1. a-HfO2/crystalline Zr3Tl interface, with 4.5 interfacial O atoms per nm²: ML-r2SCAN (remark: a learned potential made the glass; this method failed a lab check) effective work function 3.6 eV
2. a-Al2O3/largely disordered Zr3Ru interface, with 4.5 interfacial O atoms per nm²: ML-r2SCAN (remark: a learned potential made the glass; this method failed a lab check) effective work function 3.6 eV
3. a-HfO2/crystalline TaNbN2 interface, with 7 interfacial O atoms per nm²: ML-r2SCAN (remark: a learned potential made the glass; this method failed a lab check) effective work function 5.3 eV
4. a-Al2O3/MgMn interface: ML-r2SCAN (remark: a learned potential made the glass; this method failed a lab check) effective work function 3.4 eV
5. a-ZrO2/crystalline Pd3Zr interface: ML-r2SCAN (remark: a learned potential made the glass; this method failed a lab check) effective work function 4.0 eV
6. a-ZrO2/CaTl interface: ML-r2SCAN (remark: a learned potential made the glass; this method failed a lab check) effective work function 3.6 eV
7. a-ZrO2/crystalline RuW interface: ML-r2SCAN (remark: a learned potential made the glass; this method failed a lab check) effective work function 4.1 eV
8. a-HfSiO4/CoIr interface: ML-r2SCAN (remark: a learned potential made the glass; this method failed a lab check) effective work function 5.0 eV
9. largely disordered BeCd on amorphous HfO2 with 2 O/nm² between them: ML-r2SCAN (remark: a learned potential made the glass; this method failed a lab check) effective work function 3.7 eV
10. Os3Hf on amorphous HfO2: ML-r2SCAN (remark: a learned potential made the glass; this method failed a lab check) effective work function 4.0 eV
11. crystalline NbRu on amorphous HfO2: ML-r2SCAN (remark: a learned potential made the glass; this method failed a lab check) effective work function 4.1 eV
12. a-SiO2/Ag3In interface: ML-r2SCAN (remark: a learned potential made the glass; this method failed a lab check) effective work function 4.0 eV
13. a-ZrO2/crystalline Pt3ZrC4 interface, with 7 interfacial O atoms per nm²: ML-r2SCAN (remark: a learned potential made the glass; this method failed a lab check) effective work function 4.4 eV
14. a-HfO2/crystalline NbPtN2 interface: ML-r2SCAN (remark: a learned potential made the glass; this method failed a lab check) effective work function 4.4 eV
15. a-ZrO2/largely disordered LaRe interface: ML-r2SCAN (remark: a learned potential made the glass; this method failed a lab check) effective work function 3.5 eV
16. a-HfSiO4/Ca3Mo interface, with 7 interfacial O atoms per nm²: ML-r2SCAN (remark: a learned potential made the glass; this method failed a lab check) effective work function 3.7 eV
17. largely disordered HfPt on amorphous ZrO2: ML-r2SCAN (remark: a learned potential made the glass; this method failed a lab check) effective work function 3.7 eV
18. crystalline WZrN2 on amorphous Al2O3 with 2 O/nm² between them: ML-r2SCAN (remark: a learned potential made the glass; this method failed a lab check) effective work function 4.6 eV
19. a-Al2O3/Nb3Cu interface, with 4.5 interfacial O atoms per nm²: ML-r2SCAN (remark: a learned potential made the glass; this method failed a lab check) effective work function 4.3 eV
20. Hf3Fe on amorphous HfO2: ML-r2SCAN (remark: a learned potential made the glass; this method failed a lab check) effective work function 3.5 eV
21. a-SiO2/BiTa interface: ML-r2SCAN (remark: a learned potential made the glass; this method failed a lab check) effective work function 4.1 eV
22. a-SiO2/Cr3Ti interface: ML-r2SCAN (remark: a learned potential made the glass; this method failed a lab check) effective work function 3.9 eV
23. a-Al2O3/Mn3Co interface: ML-r2SCAN (remark: a learned potential made the glass; this method failed a lab check) effective work function 4.3 eV
24. a-Al2O3/SbTa interface, with 4.5 interfacial O atoms per nm²: ML-r2SCAN (remark: a learned potential made the glass; this method failed a lab check) effective work function 4.9 eV